Sc2MoO6 (space group P212121); ML-r2SCAN, quasi-harmonic to first order; mean linear thermal expansion at 300 K by r2SCAN: 7.7 10⁻⁶/K
FeLaTeO6 (space group P-31c); ML-r2SCAN, quasi-harmonic to first order; mean linear thermal expansion at 300 K by r2SCAN: 5.2 10⁻⁶/K
La3Bi2Pd10 (space group Cmcm); ML-DFT-r2SCAN; mean linear thermal expansion at 300 K: 14.0 ppm/K
Sc3Ir (space group Pmmn); ML-DFT-r2SCAN; mean linear thermal expansion at 300 K: 10.2 ppm/K
Rb3Co21Ge12C (space group Imm2); ML-r2SCAN, quasi-harmonic to first order; mean linear thermal expansion at 300 K by r2SCAN: 14.9 10⁻⁶/K
TiMnAl4In2O12 (space group R-3); ML-r2SCAN+U; mean linear thermal expansion at 300 K: 6.8 ppm/K
Zr4C3P (space group R-3m); ML-DFT-r2SCAN; mean linear thermal expansion at 300 K: 6.4 ppm/K
Mn2NiC (space group P63/mmc); ML-DFT-r2SCAN; mean linear thermal expansion at 300 K: 11.5 ppm/K
Rh3CdAs (space group Pm-3m); ML-r2SCAN, quasi-harmonic to first order; mean linear thermal expansion at 300 K by r2SCAN: 10.9 10⁻⁶/K
Sn5Ge3 (space group P63/mcm); ML-DFT-r2SCAN; mean linear thermal expansion at 300 K: 9.4 ppm/K
Ca6Y2O9 (space group P-31m); ML-DFT-r2SCAN; mean linear thermal expansion at 300 K: 11.3 ppm/K
Ti4Cr4SnGe7 (space group C2); ML-r2SCAN, quasi-harmonic to first order; mean linear thermal expansion at 300 K by r2SCAN: 13.7 10⁻⁶/K
Y4Ti5CoCu2S18 (space group P4mm); ML-r2SCAN, quasi-harmonic to first order; mean linear thermal expansion at 300 K by r2SCAN: 10.6 10⁻⁶/K
TeWS4 (space group P-1); ML-r2SCAN+rVV10; mean linear thermal expansion at 300 K: 14.1 ppm/K
C10H14GeN6O4 (space group C2/c); ML-r2SCAN, quasi-harmonic to first order; mean linear thermal expansion at 300 K by r2SCAN: 20.8 10⁻⁶/K
Hg3BiB4SbO13 (space group P21/m); ML-DFT-r2SCAN; mean linear thermal expansion at 300 K: 6.2 ppm/K
Ti6CuGa (space group P-6m2); ML-r2SCAN, quasi-harmonic to first order; mean linear thermal expansion at 300 K by r2SCAN: 9.3 10⁻⁶/K
Cd2SeS (space group P-4m2); ML-DFT-r2SCAN; mean linear thermal expansion at 300 K: 4.0 ppm/K
HfMoC2 (space group P4/mmm); ML-DFT-r2SCAN; mean linear thermal expansion at 300 K: 6.9 ppm/K
YSb4Te2 (space group R-3m); ML-r2SCAN, quasi-harmonic to first order; mean linear thermal expansion at 300 K by r2SCAN: 14.4 10⁻⁶/K
Y3Mg3RhAu2 (space group P-62m); ML-r2SCAN, quasi-harmonic to first order; mean linear thermal expansion at 300 K by r2SCAN: 13.3 10⁻⁶/K
Eu3TaO6 (space group P63/mmc); ML-r2SCAN, quasi-harmonic to first order; mean linear thermal expansion at 300 K by r2SCAN: 9.4 10⁻⁶/K
GaAlS3 (space group Pnma); ML-r2SCAN, quasi-harmonic to first order; mean linear thermal expansion at 300 K by r2SCAN: 9.0 10⁻⁶/K
RaCu2Si3O9 (space group P31m); ML-r2SCAN, quasi-harmonic to first order; mean linear thermal expansion at 300 K by r2SCAN: 6.7 10⁻⁶/K